Calculated results with some random noise added

approximate DFT-HSE06 gives a complex of substitutional lanthanum on the zirconium site and substitutional fluorine on the oxygen site in HfZrO$_4$ (Pc, No. 7) (ordered alloy) a binding energy (positive if they attract) (F_O(+1) + La_Zr(0) → F_O–La_Zr(+1)) of -0.26 eV.
approximate DFT-HSE06 predicts that a zinc divacancy in ZnTe (F-43m, No. 216) (remark: v_Zn–v_Zn can rearrange into a lower defect) has a binding energy (positive if they attract) (v_Zn(-2) + v_Zn(-2) → v_Zn–v_Zn(-4)) of -1.14 eV.
approximate DFT-HSE06 gives a complex of interstitial hydrogen and substitutional nitrogen on the sulfur site in tungstenite (WS$_2$) (P6$_3$/mmc, No. 194) a binding energy (positive if they attract) (Fermi level at mid-gap) of 2.86 eV.
approximate DFT-HSE06 predicts that a complex of interstitial copper and substitutional aluminum on the hafnium site in monoclinic HfO$_2$ has a binding energy (positive if they attract) (Al_Hf(0) + Cu_i(+2) → Al_Hf–Cu_i(+2)) of 1.98 eV.